At the ML-r2SCAN+rVV10 with HSE06 band edges level, β-Zr₂N₂S (0001) deposited on rhombohedral LaAlO₃ (10-14), fit 2 shows a valence band offset (Zr₂N₂S relative to LaAlO₃) of 2.34 eV.
According to ML-r2SCAN+D3, glassy Ge₂₂Si₅Sb₁₉Te₄₁S₁₃ (at.%) (remark: a learned potential made the glass) has an estimated gap without tail states of 1.15 eV.
According to ML-r2SCAN+rVV10, Ag1 Na1 Sb2 in Cmcm has an estimated band-gap energy of 0.00 eV.
According to ML-r2SCAN meta-GGA, Zr8BiTe10As3Au5 in Cm has a plasma frequency ωp of 2.00 eV.
At the ML-r2SCAN meta-GGA level, a (100)-oriented Ba1 Pd1 Zn1 surface in C2/m shows a work function Φ of 2.34 eV.
At the ML-r2SCAN+rVV10 with HSE06 band edges level, R-3m CaCN2(01-12) on P63mc CdBr2(0001) [4H polytype] shows a valence band offset (CaCN₂ relative to CdBr₂) of 2.57 eV.
At the ML-r2SCAN meta-GGA level, Mg dissolved in Ag at 550 K shows a free energy of grain boundary segregation of -0.14 eV.
According to ML-r2SCAN+rVV10 with HSE06 band edges, orthorhombic Ca₂Si (001) deposited on cubic SiGe (110) has a valence band offset (Ca₂Si relative to SiGe) of -0.01 eV.
At the ML-r2SCAN meta-GGA level, amorphous Si51Zn44La5 oxide (remark: a learned potential made the glass) shows an estimated Eg including tail states of 3.66 eV.
At the ML-r2SCAN, from the Fermi surface level, Ga3 Pa1 in Cmcm shows a mean plasma energy ħω_p of 3.33 eV.
According to ML-r2SCAN+rVV10, ordered Mg₀.₅Cd₀.₅Te in Cm (for T = 300 K) has a monoisotopic lattice thermal conductivity of 4.2 W m⁻¹ K⁻¹.
At the ML-r2SCAN meta-GGA level, Ge1 Pt5 V1 in P4/mmm shows a shear modulus G of 84 GPa.